Predictions of a model fitted to DFT for real and hypothetical materials (not calculations).

* orthorhombic Hf₄TaGa₂Si₄Rh₁₁ (space group Pccm, no. 49): ML-r2SCAN interconnect figure of merit ρλ 21.2 ×10⁻¹⁶ Ω m²
* Y5Pd6 (space group Cmmm): ML-r2SCAN interconnect figure of merit ρλ 17.4 ×10⁻¹⁶ Ω m²